Surrogate-model predictions

| Crystal | Symmetry | Case | Method | Result |
|---|---|---|---|---|
| monoclinic Ga2O3 | - | complex of a Co atom at an interstitial site and an extra, interstitial F atom | ML-predicted HSE06 | binding energy with pair and constituents neutral 3.49 eV |
| fluorite CaF2 | - | Mo substituting for Ca next to an extra, interstitial N atom | ML-estimated HSE06 | binding energy with pair and constituents neutral 3.33 eV |
| wurtzite GaN | P63mc | In on Ga's site next to interstitial vanadium (V, which isn't a vacancy) | ML-estimated DFT-HSE06 | pairing energy for neutral pair from neutral constituents (positive means attraction) 0.18 eV |
| InGaZnO4 | P2/m | 1NN complex of P substituting for In with one Zr atom in place of a host Ga atom, an ordered alloy | surrogate HSE06 | binding energy (positive if they attract) (Fermi level at mid-gap) -0.24 eV |
| HfZrO4 | Pc | Ti_Hf substitutional defect immediately neighbouring one Re atom in place of a host Zr atom, an ordered alloy | ML-estimated HSE06 | binding energy (positive if they attract) (Re_Zr(+1) + Ti_Hf(0) → Re_Zr–Ti_Hf(+1)) 0.12 eV |
| β-Si3N4 | - | phosphorus atom occupying a silicon site beside an indium atom occupying a silicon site | ML-estimated HSE06 | defect-pair binding energy for In_Si(-1) + P_Si(-3) → In_Si–P_Si(-4) -1.21 eV |
| α-Al2O3 | R-3c | Li_Al-N_O complex | estimated HSE06 | energy lowering upon pairing, Li_Al(-2) + N_O(-1) → Li_Al–N_O(-3) -1.43 eV |
| zinc-blende GaAs | F-43m | vacancy of Ga next to interstitial Cl | ML-HSE06 | binding energy (positive if they attract) (Fermi level at the conduction band's bottom) 0.82 eV |
| silicon | - | nearest-neighbor pair of a chlorine interstitial and an In_Si substitution | ML-estimated HSE06 | equilibrium binding energy at mid-gap 0.73 eV |
| cuprite Cu2O | - | Li_Cu-P_O complex | ML-estimated HSE06 | pair binding energy for a Fermi level at the valence band's top 0.17 eV |
| cubic Sc2O3 | - | one Ti atom in place of a host Sc atom next to Nb occupying one Sc site | estimated HSE06 | association energy for Nb_Sc(-1) + Ti_Sc(-1) → Nb_Sc–Ti_Sc(-2) 0.16 eV |
| α-quartz SiO2 | - | Li occupying one Si site in the first coordination shell of Mg occupying one Si site | estimated HSE06 | binding energy of the complex formed via Li_Si(0) + Mg_Si(0) → Li_Si–Mg_Si(0) 3.93 eV |
| 3C-SiC | - | nearest-neighbor pair of Sn on the C site and Al substituting for C | ML-estimated HSE06 | binding energy of the pair in charge state +2 0.87 eV |
| rutile SnO2 | - | nearest-neighbor pair of tantalum at a tin site and niobium replacing a tin atom | surrogate HSE06 | equilibrium binding energy at the valence band's top -0.22 eV |
| hafnon (HfSiO4) | - | vacancy on the Si site beside La in place of one Si atom | ML-HSE06 | binding energy (positive if they attract) (between neutral defects) 2.25 eV |
| wurtzite AlN | - | 1NN complex of a single Y atom replacing Al with the Ni interstitial | ML-HSE06 | binding energy of the complex formed via Y_Al(0) + Ni_i(+1) → Y_Al–Ni_i(+1) 0.27 eV |